Output of a DFT surrogate

ML-HSE06 hybrid DFT run on Ca₄SmO(BO₃)₃ (samarium calcium oxyborate) (space group Cm) (remark: 4f levels left out) finished: predicted E_gap = 6.19 eV